Estimated by a model fitted to DFT

| crystal | theory | remark | work of separation W_sep [J/m²] |
|---|---|---|---|
| MgCu2(111) on a palladium silicide (0001) substrate | surrogate r2SCAN+rVV10 | - | 2.85 |
| hexagonal cadmium sulfide (10-10) on a strontium oxide (100) substrate | surrogate r2SCAN+rVV10 | - | 0.73 |
| V3B2(201) on a Zr5Al3C(10-10) substrate | surrogate r2SCAN+rVV10 | - | 4.05 |
| chrome carbide (100) on a molybdenum mononitride (10-10) substrate | surrogate r2SCAN+rVV10 | - | 4.64 |
| copper gallium oxide (01-12) on a KDyS2(10-14) substrate | surrogate r2SCAN+rVV10 | - | 0.75 |
| Ta3AlC2(0001) on a palladium ditelluride (0001) substrate | surrogate r2SCAN+rVV10 | - | 2.65 |
| Ni(111) on MoSi2(001) (molybdenum disilicide structure) | surrogate r2SCAN+rVV10 | this method has passed no lab check, and failed one on pairs that react | 4.58 |
| lanthanum monosulfide (100) on a dicobalt boride (110) substrate | surrogate r2SCAN+rVV10 | - | 2.42 |
| Pm-3m MgAu(110) on Fm-3m ZrO2(110) | surrogate r2SCAN+rVV10 | this method failed a lab check: work of separation | 1.33 |
| lanthanum aluminate (10−10)/tantalum(110) interface | surrogate r2SCAN+rVV10 | this method failed a lab check: a work of adhesion's change between two substrates | 1.88 |
| zinc fluoride (110)/nickel(001) interface | surrogate r2SCAN+rVV10 | this method failed a lab check: a work of adhesion's change between two substrates | 0.96 |
| I4/mmm Rb2HgO2(110) on I4/mcm BaTe2(100) | surrogate r2SCAN+rVV10 | - | 0.39 |
| zirconium monogermanide (001) on a BaNbO3(110) substrate | surrogate r2SCAN+rVV10 | - | 1.25 |
| titanium disilicide (010) [Fddd] on a monoclinic molybdenum dioxide (10-1) substrate | surrogate r2SCAN+rVV10 | - | 2.6 |
| body-centered cubic tungsten(110) on a SrTiN2(001) substrate | surrogate r2SCAN+rVV10 | this method failed a lab check: work of separation | 1.16 |
| tetragonal germanium dioxide (100) on a praseodymium oxychloride (001) substrate | surrogate r2SCAN+rVV10 | - | 0.32 |
| PdCoO2(0001) on a Nb3Pt(110) substrate | surrogate r2SCAN+rVV10 | - | 5.46 |
| Sn(100) on SnO2(100) (rutile structure) | surrogate r2SCAN+rVV10 | this method failed a lab check: a work of adhesion's change between two substrates | 0.86 |
| zirconium monosilicide (210)/chromium(110) interface | surrogate r2SCAN+rVV10 | this method has passed no lab check, and failed one on pairs that react | 3.41 |
| copper gallium oxide (01-12) on a barium bismuthate (111) substrate | surrogate r2SCAN+rVV10 | - | 1.09 |
| tantalum diboride (10-11) on a magnesium(10-10) substrate | surrogate r2SCAN+rVV10 | - | 1.83 |
| titanium monoxide (20-1) on a zirconium carbide (100) substrate | surrogate r2SCAN+rVV10 | - | 2.19 |
| lanthanum indate (100)/gold(001) interface | surrogate r2SCAN+rVV10 | this method failed a lab check: a work of adhesion's change between two substrates | 1.12 |
| platinum(100) on a magnesium germanide (110) substrate | surrogate r2SCAN+rVV10 | this method failed a lab check: work of separation | 3.94 |